These calculated values have been blurred a little, so none is exact.

For Ti3Tl in contact with a-HfO2 (remark: a learned potential made the glass), approximate r2SCAN gives the unrelaxed work of separation as 2.83 J/m².
The approximate r2SCAN+rVV10 value of the work of separation for Rh (001)/TiO2 (100) (rutile type) (remark: this method failed a lab check: a work of adhesion's change between two substrates) is 1.10 J/m².
The approximate r2SCAN+rVV10 with HSE06 band edges prediction for the conduction offset (film less substrate) of hexagonal BaAgSb (0001) on a rhombohedral LiCoO2 (0001) substrate is about -0.94 eV.
Note that the approximate r2SCAN with HSE06 band edges electron barrier for ZrGa2 on ZnO(0001) (remark: this method failed its lab check) is about -1.08 eV.
Approximate HSE06 | Hf on Al's site next to Ti on Al's site in wurtzite AlN (P63mc) | binding energy (positive if they attract) (between neutral defects) | 1.02 eV
Estimated top of the highest hop in which the guest moves for diffusion of the S_O-V_O complex in Ga2O3 (No. 12, β-phase, charge state +2) (approximate HSE06): about 1.18 eV.
Within approximate r2SCAN, the free energy of segregation to grain boundaries for the Ta host with Tc solute at T = 600 K comes to about -0.15 eV.
For a system consisting of zircon-type HfSiO4 (110) on a monoclinic YNbO4 (010) substrate, the approximate r2SCAN+rVV10 with HSE06 band edges conduction offset (film less substrate) is 1.54 eV.
Modelling the junction between β-(Al0.625Ga0.375)2O3 and β-(Al0.25Ga0.75)2O3, pseudomorphic on β-Al0.5Ga1.5O3(010) (remark: this method failed a lab check: barrier for holes) with approximate dielectric-dependent hybrid + spin-orbit coupling, one finds that the hole barrier from the first layer into the second is about 0.06 eV.
In the approximate r2SCAN description of a (10-15) grain boundary in Ru with S in hole 2, the segregation energy per defect is -2.53 eV.
For a system consisting of a Mg substitutional on In complexed with a C substitutional on O in bixbyite In2O3 (remark: C_O–Mg_In(+5) may not be converged; C_O–Mg_In(+3) has rearranged away from the named sites), the approximate HSE06 transition level below conduction band (+5/+3) is 0.29 eV.
We consider monolayer PtTeSe stacked on monolayer Sb2Te3, for which the approximate r2SCAN+rVV10 with HSE06 band edges electron barrier from the lower sheet into the upper is about 0.20 eV.
In approximate HSE06, the binding energy (positive if they attract) (between neutral defects) associated with the Cu interstitial complexed with a C substitutional on O in monoclinic HfO2 (remark: a level of C_O–Cu_i may be missing) is about 3.9 eV.
In approximate HSE06, the binding energy (positive if they attract) (between neutral defects) associated with B on Si's site next to Ge on Si's site in 4H-SiC (P63mc) is -0.26 eV.
